A fitted model's guesses for possibly hypothetical materials.

ML-r2SCAN with HSE06 band edges gives InGaAs$_{2}$(001) contacted by Ni$_{2}$B (remark: this method failed a lab check) an electron barrier of 0.03 eV. ML-r2SCAN with HSE06 band edges predicts that GaAs(001) contacted by ScP (remark: this method failed a lab check) has an electron barrier of 0.67 eV. ML-r2SCAN with HSE06 band edges predicts that ZnTe(110) contacted by Ni$_{2}$In (remark: this method failed a lab check) has an electron barrier of 1.16 eV. ML-r2SCAN with HSE06 band edges predicts that Si(110) contacted by YIr (remark: this method failed a lab check) has an electron barrier of 0.41 eV. ML-r2SCAN with HSE06 band edges predicts that GaN(000$\bar{1}$) contacted by MoIr$_{3}$ (remark: this method failed a lab check) has an electron barrier of 1.34 eV. ML-r2SCAN with HSE06 band edges predicts that Y2Au on 6H-SiC(000-1) (remark: this method failed a lab check) has an electron barrier of 1.66 eV. ML-r2SCAN with HSE06 band edges gives Nb3Au2 on InGaAs2(110) (remark: this method failed a lab check) an electron barrier of -0.06 eV. ML-r2SCAN with HSE06 band edges predicts that SiGe(001) contacted by ScAu (remark: this method failed a lab check) has an electron barrier of 0.30 eV. ML-r2SCAN with HSE06 band edges predicts that c-BN(001) contacted by RuO$_{2}$ (remark: this method failed a lab check) has an electron barrier of 4.35 eV. ML-r2SCAN with HSE06 band edges predicts that AlGaAs$_{2}$(001) contacted by ScZn (remark: this method failed a lab check) has an electron barrier of 0.60 eV. ML-r2SCAN with HSE06 band edges predicts that LaSi on α-Ga2O3(11-20) (remark: this method failed a lab check) has an electron barrier of 0.11 eV. ML-r2SCAN with HSE06 band edges predicts that Fe on AlN(000-1) (remark: this method failed a lab check) has an electron barrier of 2.71 eV. ML-r2SCAN with HSE06 band edges predicts that β-Ga$_{2}$O$_{3}$(001) contacted by RhGa (remark: this method failed a lab check) has an electron barrier of 0.91 eV. ML-r2SCAN with HSE06 band edges gives Ga$_{2}$AsP(001) contacted by YRh$_{5}$ (remark: this method failed a lab check) an electron barrier of 1.00 eV. ML-r2SCAN with HSE06 band edges gives ZnO(000$\bar{1}$) contacted by Ti$_{3}$Pd$_{5}$ (remark: this method failed a lab check) an electron barrier of 0.22 eV. ML-r2SCAN with HSE06 band edges predicts that Ge(001) contacted by Pt$_{2}$Si (remark: this method failed a lab check) has an electron barrier of 0.65 eV.